# Values estimated by a neural network (not calculations)

[ML-DFT (r2SCAN)] YAl2 (yttrium dialuminide) [No. 194]: ρ_0λ product = 17.7 ×10⁻¹⁶ Ω m²
[ML-DFT (r2SCAN)] MgKF6 [No. 225]: ρ_0λ product = 47.7 ×10⁻¹⁶ Ω m²
[ML-r2SCAN+rVV10] Mn3Ir8PdSe24 [No. 12]: ρ_0λ product = 47.5 ×10⁻¹⁶ Ω m²
[ML-DFT (r2SCAN)] WPt3 [No. 139]: ρ_0λ product = 10.0 ×10⁻¹⁶ Ω m²